Estimated by a model fitted to DFT

ML-estimated HSE06 gives C on S's site next to a vacancy of Zn in zinc-blende ZnS (space group F-43m) (remark: shallow levels aren't counted) a (2−/3−) CTL above the VBM of 2.59 eV.
estimated HSE06 gives the Fe$_{\mathrm{i}}$-Fe$_{\mathrm{Zr}}$ associate in ordered Hf$_{0.5}$Zr$_{0.5}$O$_2$ (space group Pc, no. 7) (compositionally ordered alloy) a pairing energy (isolated defects minus complex) for (Fe$_{\mathrm{Zr}}$–Fe$_{\mathrm{i}}$)$^{1-}$ from Fe$_{\mathrm{Zr}}^{2-}$ + Fe$_{\mathrm{i}}^{1+}$ of 1.04 eV.
ML-predicted HSE06 gives the Y$_{\mathrm{Ga}}$-C$_{\mathrm{N}}$ associate in wurtzite GaN (space group P6$_3$mc, no. 186) a pairing energy (isolated defects minus complex) for (C$_{\mathrm{N}}$–Y$_{\mathrm{Ga}}$)$^{3+}$ from C$_{\mathrm{N}}^{3+}$ + Y$_{\mathrm{Ga}}^{0}$ of 0.8 eV.
ML-predicted HSE06 gives Ti on Si's site next to interstitial Ni in HfSiO4 (space group I41/amd) (remark: shallow levels aren't counted) a (3+/2+) CTL below the CBM of 6.48 eV.
surrogate HSE06 predicts that the Cr$_{\mathrm{i}}$-As$_{\mathrm{Ga}}$ associate in zinc-blende GaAs has a pairing energy (isolated defects minus complex) for (As$_{\mathrm{Ga}}$–Cr$_{\mathrm{i}}$)$^{1+}$ from As$_{\mathrm{Ga}}^{0}$ + Cr$_{\mathrm{i}}^{1+}$ of 0.82 eV.
estimated r²SCAN gives Mn$_{\mathrm{i}}$ diffusion in SiC (space group P6$_3$mc, no. 186) (4H, q=+3) a migration barrier of 2.9 eV.
ML-predicted HSE06 gives the Ni$_{\mathrm{i}}$-B$_{\mathrm{C}}$ associate in cubic diamond (C) a pairing energy (isolated defects minus complex) for (B$_{\mathrm{C}}$–Ni$_{\mathrm{i}}$)$^{0}$ from B$_{\mathrm{C}}^{1-}$ + Ni$_{\mathrm{i}}^{1+}$ of 1.58 eV.
surrogate HSE06 gives the Nb$_{\mathrm{Zn}}$-Li$_{\mathrm{Ga}}$ associate in InGaZnO$_4$ (space group P2/m, no. 10) (compositionally ordered alloy) (remark: shallow levels aren't counted) a (2+/1+) CTL above the VBM of 0.19 eV.
surrogate HSE06 gives the W$_{\mathrm{Al}}$-As$_{\mathrm{N}}$ associate in w-AlN (remark: shallow levels aren't counted) a (3+/2+) CTL above the VBM of 1.6 eV.
ML-estimated HSE06 predicts that the Y$_{\mathrm{Al}}$-Be$_{\mathrm{Al}}$ associate in theta-Al$_2$O$_3$ has a pairing energy (isolated defects minus complex) for n-type limit, E$_F$ = E$_c$ of 0.24 eV.
ML-estimated HSE06 predicts that the Cu$_{\mathrm{i}}$-P$_{\mathrm{In}}$ associate in zinc-blende InP (space group F$\bar{4}$3m, no. 216) has a pairing energy (isolated defects minus complex) for n-type limit, E$_F$ = E$_c$ of 0.72 eV.
ML-predicted HSE06 gives the H$_{\mathrm{i}}$-Se$_{\mathrm{O}}$ associate in HfO$_2$ (space group Pca2$_1$, no. 29) (remark: shallow levels aren't counted) a (1−/3−) CTL above the VBM of 5.85 eV.
estimated HSE06 gives the Fe$_{\mathrm{Ti}}$-Fe$_{\mathrm{Ti}}$ associate in antiferrodistortive SrTiO$_3$ (remark: shallow levels aren't counted) a (3−/4−) CTL below the CBM of 0.06 eV.
estimated r²SCAN gives Se migration by the interstitial mechanism in La2O3 (space group P-3m1) (hexagonal, charge -2) a migration barrier of 1.14 eV.
estimated HSE06 gives the Re$_{\mathrm{B}}$-B$_{\mathrm{N}}$ associate in hexagonal BN (remark: shallow levels aren't counted) a (0/1−) CTL above the VBM of 4.23 eV.
ML-predicted HSE06 gives the Te$_{\mathrm{Si}}$-O$_{\mathrm{Si}}$ associate in diamond cubic Si (space group Fd$\bar{3}$m, no. 227) (remark: shallow levels aren't counted) a (1+/0) CTL below the CBM of 0.31 eV.